Approximate values from a learned model for real and hypothetical materials (not simulated directly).

ML-r²SCAN+rVV10, without spin-orbit coupling, over all directions predicts that Bi1 Br6 La1 (P-6) has an average electron effective mass of 4.3 m0. ML-r²SCAN+rVV10 with HSE06 band edges predicts that I4/mmm Gd2BiO2(001) on I-42d CuAlTe2(110) (remark: this method failed a lab check; 4f levels left out) has a Schottky barrier to the conduction band of 1.23 eV. ML-DFT (r2SCAN) predicts that the (101) surface of LiZnRhO4 (Imma) has a H₂O adsorption energy (r2SCAN) of -1.02 eV. ML-DFT (r2SCAN) gives Li2 Sn1 Zn1 (Fm-3m) an ωp of 7.05 eV. ML-r²SCAN with HSE06 band edges predicts that HfSi₂/3C-SiC (100) (remark: this method failed a lab check) has a Schottky barrier to the conduction band of 0.42 eV. ML-DFT (r2SCAN) gives Cd1 H4 Na2 (Pnma) a clamped-ion dielectric permittivity ε(∞) of 3.26. ML-DFT (r2SCAN) gives Al4 Au2 Sr3 (C2/m) an estimated band gap of 0.00 eV. ML-r²SCAN+rVV10 gives TiAl (101) on a rutile-type GeO₂ (100) substrate (remark: this method failed a lab check) an interface separation energy of 3.34 J/m^2. ML-DFT (r2SCAN) gives HfNi2Ga on β-Ga2O3(-201) an energy per unit interface area of -0.81 J/m^2. ML-r²SCAN+rVV10 gives ScS (100)/Nd₂Se₃ (101) (Pnma) (remark: this method failed a lab check) a work of separation per unit area of 0.67 J/m^2. ML-DFT (r2SCAN) gives Ti3GaB4 (Pmmm) a shear modulus μ of 178 GPa. ML-DFT (r2SCAN) gives the (201) surface of Ca3NiBi12Se6O2 (P4/mmm) an Ead of S using r²SCAN of -0.83 eV. ML-DFT (r2SCAN) gives a-SiO₂/(Ta,Ag)Ox/a-HfO₂ (Ta:Ag = 75:25 in the interlayer) (remark: a learned potential made the glass; this method failed a lab check; the HfO2 is largely crystalline) a Vt shift of -0.496 V. ML-hybrid DFT (HSE06) gives a (11-21)-oriented surface of Ba2 Ge1 (P31m) (from the bulk band edges) an E_vac − E_VBM of 2.36 eV. ML-HSE06 + SOC predicts that a Ga₀.₃₇₅In₀.₆₂₅As/Ga₀.₆₂₅Al₀.₃₇₅Sb heterostructure (substrate: GaP₀.₁₈₇₅Sb₀.₈₁₂₅(001)) (remark: this method failed a lab check) has a valence band discontinuity ΔEv (positive if higher in In₀.₆₂₅Ga₀.₃₇₅As) of -0.53 eV. an ML model of a learned potential gives amorphous S₄₈Si₄₁Te₁₁ a mass density of 2.17 g/cc. ML-DFT (r2SCAN) predicts that Au3 Hg4 K1 (P4/mmm) has a K0 of 45.3 GPa. ML-r²SCAN+rVV10 predicts that Al3 In3 N12 Sb2 Zn4 (P1) has an E_form of -0.47 eV/atom. ML-DFT (r2SCAN) gives a (3 3 1)-oriented surface of Cr2 Mo1 Si1 (Fm-3m) an electron work function of 4.31 eV. ML-r²SCAN and r²SCAN+rVV10 predicts that Na₂HVO₃·5H₂O (Pmn2₁) has a static dielectric constant of 5.15. ML-r²SCAN with HSE06 band edges predicts that a v_S center in Ba1 Mo4 P2 S16 (I-42m) (remark: further charges may be stable) has an E(0/+) - E_VBM of 0.25 eV. ML-r²SCAN on a learned potential's paths gives Sn migration by the vacancy mechanism in Sn4Th3TiO12 (I4mm) (charge: 2, path: the easiest) a migration energy barrier of 1.91 eV. ML-r²SCAN+U gives Fe2 Mo3 O26 Rh2 Ru3 (P1) an estimated band gap of 0.18 eV. ML-r²SCAN+rVV10 with HSE06 band edges predicts that the GeS (100)/cubic ZrO₂ (110) interface, coincidence cell 3 has a valence band discontinuity ΔEv (positive if higher in GeS) of 2.73 eV.